Every entry in this file is a machine-learned estimate of what the listed functional would return, not a calculated or measured result. Some random noise has been added.

We report the estimated r2SCAN segregation energy (minimum dopant energy over interface sites minus its energy within the semiconductor) for a single Al interstitial in the interfacial region of Be5Au/Si(001) (remark: an idealized interface) as -2.9 eV.
The estimated r2SCAN functional places the segregation energy for Te substituting for Si placed at the Cu (fcc)-on-Si(001) interface (remark: an idealized interface) at -1.8 eV.
For the Sb-on-Ge substitution where TaGe2 (CrSi2 type) meets Ge(110) (remark: an idealized interface), estimated r2SCAN gives the segregation energy as -1.1 eV.
Turning to interstitial S at the interface of Si(110) with an overlayer of ErBi (remark: an idealized interface), the estimated r2SCAN segregation energy amounts to -3.8 eV.
In the case of the Na/Ge(110) heterointerface hosting a single O interstitial (remark: an idealized interface), the bulk-to-interface segregation energy from estimated r2SCAN is -1.63 eV.
The value we adopt for the estimated r2SCAN dopant segregation energy (positive if the dopant prefers the semiconductor interior to every interface site) of Ni at an interstitial site at the Si(001) face beneath a layer of RhGe (MnP type) (remark: an idealized interface) is -1.3 eV.
Within the estimated r2SCAN approximation, the segregation energy (dopant energy at the best interface site minus that inside the semiconductor) for an interstitial Ta atom at the interface that Si(111) forms with TiCu2Al (remark: an idealized interface) takes the value -3.0 eV.
With estimated r2SCAN, the interfacial segregation energy (energy at the preferred interface site, taking the semiconductor interior as zero) for the In-on-Si substitution sitting between the CaGe (CrB type) film and the Si(110) surface (remark: an idealized interface) is -0.99 eV.
Evaluating the interfacial dopant segregation energy for Al substituting for Si at the boundary between SiGe(001) and a film of Sc (remark: an idealized interface) with estimated r2SCAN gives -1.3 eV.
If you need the segregation energy for one N atom in an interstitial position located at the Ge(111)/TaSi2 boundary (remark: an idealized interface), estimated r2SCAN gives about -3.3 eV.
Based on estimated r2SCAN, the bulk-to-interface segregation energy for FeGe on Ge(110) with interstitial Cl at the interface (remark: an idealized interface) is estimated at about -2.93 eV.
The estimated r2SCAN functional places the interfacial dopant segregation energy for P on the Ge sublattice located at the Ge(111)/ScAs boundary (remark: an idealized interface) at -0.70 eV.
Within the estimated r2SCAN approximation, the dopant segregation energy for Se occupying one Si site at the Si(111) face beneath a layer of Fe3Si (remark: an idealized interface) takes the value -1.8 eV.
What does estimated r2SCAN give for the interfacial segregation energy (energy at the preferred interface site, taking the semiconductor interior as zero) of an extra B atom between lattice sites sitting between the LaSi (FeB type) film and the Ge(110) surface (remark: an idealized interface)? -1.64 eV.
As for interstitial Au at the plane of contact between TaB2 and Si(111) (remark: an idealized interface), the bulk-to-interface segregation energy with estimated r2SCAN comes out at -2.4 eV.
Applied to interstitial C at an interface site in the NiSi2/SiGe(110) stack (remark: an idealized interface), estimated r2SCAN gives the interfacial dopant segregation energy as about -0.33 eV.
We consider a single P atom replacing Si at the buried interface of TiCu (relaxed from COD 1524654)-covered Si(001) (remark: an idealized interface), for which the estimated r2SCAN segregation energy (energy change on moving the dopant from inside the semiconductor to its most stable interface site) is -1.4 eV.
